Compound	Symmetry	Method	Elastic constant C<sub>12</sub> [GPa]
ZrTi<sub>3</sub>Au<sub>2</sub>	No. 99	ML-r2SCAN	86